Estimated by a model fitted to DFT

At the estimated r²SCAN+rVV10 level, Hf$_{5}$Te$_{4}$(110) on LaNbO$_{4}$(010) (remark: this method failed a lab check: work of separation) shows an ideal work of separation of 0.89 J m-2.
According to estimated r²SCAN+rVV10, Th(100) on GeAsSe(001) (remark: this method failed a lab check: work of separation) has an ideal work of separation of 2.51 J m-2.
At the estimated r²SCAN+rVV10 level, Fm-3m VN(100) on I4/mmm Rb2CaH4(001) (remark: this method failed a lab check: work of separation) shows an ideal work of separation of 0.47 J m-2.
According to estimated r²SCAN+rVV10, HoMg(110) on BaAg$_{5}$(10$\bar{1}$0) has an ideal work of separation of 2.01 J m-2.
According to estimated r²SCAN+rVV10, VNi$_{3}$(101) on Ti$_{3}$AlN(100) has an ideal work of separation of 4.39 J m-2.
According to estimated r²SCAN+rVV10, Cmcm Gd3NbO7(010) on R-3m RbLaO2(10-14) has an ideal work of separation of 1.16 J m-2.
According to estimated r²SCAN+rVV10, Cu$_{2}$GeSe$_{3}$(010) on BaMgF$_{4}$(010) has an ideal work of separation of 0.48 J m-2.
At the estimated r²SCAN+rVV10 level, Y(0001) bonded to Ti-terminated orthorhombic perovskite-structured CaTiO$_{3}$(010) (remark: this method failed a lab check: a work of adhesion's change between two substrates) shows an ideal work of separation of 2.69 J m-2.
According to estimated r²SCAN+rVV10, Cu$_{3}$Ge(100) on Zr$_{3}$AlN(021) has an ideal work of separation of 3.42 J m-2.
According to estimated r²SCAN+rVV10, LuMg(110) on MgGeO$_{3}$(110) (remark: this method failed a lab check: work of separation) has an ideal work of separation of 2.02 J m-2.
At the estimated r²SCAN+rVV10 level, Rh(001) on SrMoO3(110) (cubic perovskite structure) (remark: this method has passed no lab check, and failed one on pairs that react) shows an ideal work of separation of 2.59 J m-2.
At the estimated r²SCAN+rVV10 level, Pnma Ni2Ge(100) on I4/mmm TiGa3(112) shows an ideal work of separation of 2.7 J m-2.